README: all listed values are machine-learned estimates of what the stated method would give and should not be cited as calculations or measurements. Some random noise has been added.

Going by surrogate hybrid DFT (HSE06), the association energy for neutral pair from neutral constituents (> 0 is attractive) for Al on La's site next to Te on O's site in hexagonal La2O3 (P-3m1) should be 1.5 eV.
In this work, the interfacial segregation energy for interstitial Na located at the Ge(111)/La boundary (remark: an idealized interface) at the surrogate DFT (r2SCAN) level is about -1.4 eV.
Checked the surrogate hybrid DFT (HSE06) binding energy of the complex (neutral pair from neutral constituents, > 0 is attractive) for interstitial Hf next to interstitial Ta in 3C-SiC (F-43m) and got 2.9 eV.
For a system consisting of the interface between Fe(110) and SrF2(111) (fluorite type) containing S at 0.13 monolayer coverage (remark: not checked against measurements), the surrogate DFT (r2SCAN) relaxed separation work (lower of the values for leaving the impurity on the film or on the substrate) is 0.1 J/m2.
Checked the surrogate hybrid DFT (HSE06) pair binding energy (positive = bound) for neutral defects for Te on S's site next to interstitial Li in 2H-MoS2 (P63/mmc) and got 0.1 eV.
For the E_b (positive means attraction) for neutral pair from neutral constituents for Se on Ge's site next to Se on Ge's site in diamond-cubic Ge (Fd-3m), the surrogate hybrid DFT (HSE06) value is 1.51 eV.
